ML estimates for known or invented materials (not simulated directly):

We ran ML-r2SCAN meta-GGA on the (10-12) surface of Zr2Co17 (P63/mmc) and found that its surface formation energy is 2.4 J/m^2. We ran ML-r2SCAN meta-GGA on the (100) face of orthorhombic NiAlCa (Pnma) and found that its E_vac − EF is 2.5 eV.